Machine-learning estimates for known or invented materials (not first-principles results)

Calculations on Sc2Zr2O5Se2 [I4/mmm] (at 300 K) with ML-r2SCAN meta-GGA yield an isotopically pure lattice thermal conductivity of 6.9 W/(m K).

With ML-HSE06 hybrid DFT, we obtain for Nb₁₃CuO₃₃ [C2/m, no. 12] an electronic permittivity of 4.84.

Calculations on β-Al₀.₇₅In₀.₅Ga₀.₇₅O₃/β-Ga₁.₅Al₀.₅O₃ on β-Al₁.₅Ga₀.₅O₃(−201) with an ML model of a dielectric-dependent hybrid+SOC (remark: this method failed a lab check) yield a hole barrier from the first layer into the second of 0.41 eV.

Calculations on interstitial gallium (Gaᵢ) in sodium gallium hydride (NaGaH₄) [P2₁/c, no. 14] with ML-r2SCAN with HSE06 band edges (remark: further charges may be stable) yield a transition level above valence band (0/-1) of 4.09 eV.

With ML-r2SCAN meta-GGA, we obtain for La₂BaGe₅S₂O₁₂ [P2₁/c, no. 14] (temp. 300 K) an isotopically pure lattice thermal conductivity of 1.15 W/(m K).

With ML-r2SCAN with HSE06 band edges, we obtain for aluminum at the beryllium position (AlBe) in CaBe₂As₂O₈ [P2₁/c, no. 14] (under the most favorable growth conditions for the defect) (remark: further charges may be stable) a formation energy with Fermi level in mid gap of 0.41 eV.

Calculations on P-31m BaSb2O6(10-12) on R-3m BaGeF6(10-10) with ML-r2SCAN+rVV10 (remark: this method failed a lab check) yield a work of separation of 0.62 J/m².

Calculations on Al₂O₃–SrO glass (35.1 mol% Al₂O₃, 64.9 mol% SrO) with ML-r2SCAN+rVV10 (remark: a learned potential made the glass) yield a Young's modulus of 77 GPa.

With ML-r2SCAN+rVV10, averaged at 300 K, we obtain for ThCaBa₂H₂O₄ [P2₁/c, no. 14] a mean hole mass of 2.65 mₑ.

Calculations on Zr₂Se₃Te [Pmn2₁, no. 31] (temp. 300 K) with ML-r2SCAN+rVV10 yield an isotopically pure lattice thermal conductivity of 5.3 W/(m K).

With ML-r2SCAN meta-GGA, we obtain for the AuGa₂/ZnSe (110) interface an interface energy of 0.65 J/m².

With ML-r2SCAN+rVV10, we obtain for the (10-11) surface of BaZnAl [P63/mmc] a work function of 2.49 eV.